Estimates for ideal, clean interfaces

trigonal MgI2(01-11) covered by α-Mg3Sb2(0001) by estimated r2SCAN+rVV10 → work of separation (WoS) 0.44 J/m²
Fm-3m Ag(110) on P3121 Te(10-10) by estimated r2SCAN+rVV10 (remark: this method failed a lab check: work of separation) → work of separation (WoS) 1.11 J/m²
cubic Nb3Sn(100) covered by tetragonal Nb3Si(100) by estimated r2SCAN+rVV10 → work of separation (WoS) 4.72 J/m²
cubic RhSi(100) covered by tetragonal Sn(110) by estimated r2SCAN+rVV10 → work of separation (WoS) 1.77 J/m²
AgMg(110) on Pd-ended PdCoO2(0001) (delafossite structure) by estimated r2SCAN+rVV10 (remark: this method has passed no lab check, and failed one on pairs that react) → interfacial cleavage energy 3.82 J/m²
rhombohedral RbHoSe2(10-14) covered by rutile RuO2(100) by estimated r2SCAN+rVV10 (remark: this method failed a lab check: work of separation) → work of separation (WoS) 0.96 J/m²
cubic ZrIr3(111) covered by trigonal Sb2Te(0001) by estimated r2SCAN+rVV10 → work of separation (WoS) 2.06 J/m²
Re(0001)/polar orthorhombic hafnia-type ZrO2(210) stack by estimated r2SCAN+rVV10 (remark: this method failed a lab check: a work of adhesion's change between two substrates) → interfacial cleavage energy 1.78 J/m²
hexagonal WSe2(0001) covered by fcc Al(100) by estimated r2SCAN+rVV10 (remark: this method failed a lab check: work of separation) → work of separation (WoS) 0.36 J/m²
rhombohedral RbTmS2(10-14) covered by tetragonal La2O2Te(103) by estimated r2SCAN+rVV10 → work of separation (WoS) 1.09 J/m²
Pm-3m ErMg(110) on Immm Nb3B4(001) by estimated r2SCAN+rVV10 → work of separation (WoS) 3.32 J/m²
cubic DyH2(111) covered by cubic HfRu(110) by estimated r2SCAN+rVV10 → work of separation (WoS) 2.35 J/m²
hexagonal BN(0001) covered by orthorhombic Y4C5(010) by estimated r2SCAN+rVV10 (remark: this method failed a lab check: work of separation) → work of separation (WoS) 0.61 J/m²
tetragonal Ba2PbO4(110) covered by bcc Na(110) by estimated r2SCAN+rVV10 (remark: this method failed a lab check: work of separation) → work of separation (WoS) 1.55 J/m²
Cmcm AgCuS(010) on Pnma LaAsTe(001) by estimated r2SCAN+rVV10 → work of separation (WoS) 0.76 J/m²
trigonal BaSb2O6(10-11) covered by CsCl-type PrHg(110) by estimated r2SCAN+rVV10 (remark: this method failed a lab check: work of separation) → work of separation (WoS) 2.59 J/m²
hexagonal Zr5Al3C(10-11) covered by orthorhombic Cu2GeTe3(010) by estimated r2SCAN+rVV10 → work of separation (WoS) 2.24 J/m²
scheelite-type SrZnF4(001) covered by cubic Nb3Sn(100) by estimated r2SCAN+rVV10 (remark: this method failed a lab check: work of separation) → work of separation (WoS) 1.31 J/m²
Fm-3m ThGe(100) on F-43m CdS(110) by estimated r2SCAN+rVV10 (remark: this method failed a lab check: work of separation) → work of separation (WoS) 1.01 J/m²
trigonal CaMg2Bi2(0001) covered by cubic La(111) by estimated r2SCAN+rVV10 (remark: this method failed a lab check: work of separation) → work of separation (WoS) 1.46 J/m²
MAX-phase Zr2InN(0001) covered by hexagonal NiSb(0001) by estimated r2SCAN+rVV10 → work of separation (WoS) 4.55 J/m²
tetragonal Cu2ZnSiTe4(110) covered by bcc Na(110) by estimated r2SCAN+rVV10 (remark: this method failed a lab check: work of separation) → work of separation (WoS) 0.96 J/m²
orthorhombic TiGe2(010) covered by fcc Ni(110) by estimated r2SCAN+rVV10 → work of separation (WoS) 3.69 J/m²
hexagonal Nb5N6(0001) covered by hexagonal ZrB2(10-11) by estimated r2SCAN+rVV10 → work of separation (WoS) 2.73 J/m²